These calculated values have been blurred a little, so none is exact

We ran approximate HSE06 on a H$_{\mathrm{i}}$-F$_{\mathrm{i}}$ pair in Si and found that its binding energy (positive if they attract) (between neutral defects) is 1.76 eV.

We ran approximate HSE06 on a Li$_{\mathrm{i}}$-C$_{\mathrm{Si}}$ pair in α-quartz SiO$_2$ (remark: C_Si–Li_i can rearrange into a lower defect) and found that its transition level above valence band (0/-1) is 6.02 eV.

When Si-vacancy-assisted migration of Si-site Bi in SiC in No. 186 (4H, q = +1, unpaired electrons: 2) is calculated with approximate r2SCAN, the migration barrier (within the (0 0 1) plane) is 6.4 eV.

We ran approximate HSE06 on a V$_{\mathrm{Cu}}$-Cl$_{\mathrm{O}}$ pair in Cu$_2$O in No. 224 (remark: the host may rearrange around v_Cu(0)) and found that its binding energy (positive if they attract) (between neutral defects) is 3.18 eV.

We ran approximate HSE06 on a V$_{\mathrm{O}}$-Si$_{\mathrm{Hf}}$ pair in zircon-type HfSiO$_4$ and found that its binding energy (positive if they attract) (between neutral defects) is 0.4 eV.

When In on Ga's site next to a vacancy of Ga in wurtzite GaN in P63mc is calculated with approximate HSE06 (remark: In_Ga–v_Ga can rearrange into a lower defect), the binding energy (positive if they attract) (In_Ga(0) + v_Ga(-3) → In_Ga–v_Ga(-3)) is 0.52 eV.

When a Zr$_{\mathrm{Hf}}$-Nb$_{\mathrm{Hf}}$ pair in monoclinic HfO$_2$ is calculated with approximate HSE06, the binding energy (positive if they attract) (between neutral defects) is 0.25 eV.

When a Li$_{\mathrm{i}}$-N$_{\mathrm{As}}$ pair in GaAs is calculated with approximate HSE06, the binding energy (positive if they attract) (between neutral defects) is -0.05 eV.